At the ML-r²SCAN+rVV10 level, C15H14CoN2Pt4 in P-1 shows a K/G of 2.19.
According to ML-r2SCAN meta-GGA, Na2PuGeS3O2 in Ibam, No. 72 has an Eg (r2SCAN, no SOC) of 0.86 eV.
At the ML-r2SCAN meta-GGA level, IrCuBi in P4/nmm, No. 129 shows a K/G of 3.44.
According to ML-r2SCAN meta-GGA, AlIrCuSi in Pbam, No. 55 has a TMF of 134 K.
At the ML-r2SCAN meta-GGA level, Rh14InZn in P-6m2 shows a stiffness matrix element C11 of 409 GPa.
At the ML-HSE06 hybrid DFT level, RuBe2H6 in R-3, No. 148 shows an estimated lowest direct energy gap with spin–orbit effects of 4.68 eV.
At the ML-r2SCAN meta-GGA level, Y6NiAs2 in P-62m, No. 189 shows a Fermi-surface rms average of vF of 2.94 ×10⁵ m/s.
At the ML-r²SCAN+rVV10 level, Ca2SnF6 in C2/m, No. 12 shows a zero-point energy of 41.0 meV atom⁻¹.
According to ML-r²SCAN with spin–orbit coupling, AgBi3O6 in P2_1/c, No. 14 has a valence-band spin-splitting coefficient α of 0.0000 eV Å.
At the ML-r2SCAN meta-GGA level, Sc2Zn3Ge3 in Pmmm, No. 47 shows an imaginary part of the interband dielectric function at 5 eV of 9.3.
According to ML-r²SCAN+rVV10 with HSE06 band edges, Sn on In's site in InAl4Sb5 in Imm2 (in the growth that favours it most) (remark: further charges may be stable) has a formation energy in the 0 charge state with the Fermi level at the valence band maximum of 0.91 eV.
According to ML-r2SCAN meta-GGA, Eu4Co2Te4As7 in Pmmm, No. 47 has a Debye temperature θD of 249 K.
At the ML-r2SCAN meta-GGA level, BiCu3Ge2 in P-3m1, No. 164 shows a stiffness matrix element C12 of 74 GPa.
At the ML-HSE06 hybrid DFT level, a P_Si center in Cd3Si4 in Fdd2, No. 43 (remark: further charges may be stable) shows a (+/0) thermodynamic transition level below the conduction band edge of 0.02 eV.
At the ML-r2SCAN meta-GGA level, Na2CaTiBeF10 in I-4m2, No. 119 shows a highest polar longitudinal optical phonon frequency of 905 cm^-1.
At the ML-r2SCAN meta-GGA level, ordered Mg0.5Cd0.5Se in I-42d, No. 122 shows a hole Fröhlich coupling constant of 1.50.
At the ML-r2SCAN meta-GGA level, RbZn2(HPO4)(PO4) in P-1, No. 2 shows a frequency ω of the strongest infrared-active mode of 2436 cm^-1.
At the ML-r2SCAN meta-GGA level, Ba8NbV8As7O48 in P312, No. 149 shows a stiffness matrix element C33 of 107 GPa.
According to ML-HSE06+D3, a neutral V_S center in BiAlS3 in Ama2, No. 40 has a change in net magnetic moment per vacancy of 0.000 Bohr magnetons.
At the ML-r2SCAN meta-GGA level, Ca2MgRhO6 in P21/c shows an estimated lowest direct energy gap with spin–orbit effects of 0.52 eV.
At the ML-r2SCAN meta-GGA level, Ca2Si2SmCu3O8 in P4/mmm, No. 123 (remark: 4f levels left out) shows an estimated derivative of the band gap with respect to ln V of -1.49 eV.
At the ML-r²SCAN+rVV10 level, AcAgTeSe in R-3m shows an estimated direct-gap volume deformation potential aV of -1.55 eV.
At the ML-r2SCAN meta-GGA level, As4OsRh10 in Im-3m, No. 229 shows a largest phonon band gap of 0 cm^-1.
At the ML-r²SCAN+rVV10 shifted to the HSE06 gap level, Ge12As2H34C22O7 in P-1, No. 2 shows a limiting efficiency of a 0.5-micrometre-thick solar cell based on the direct absorption spectrum of 0.0 %.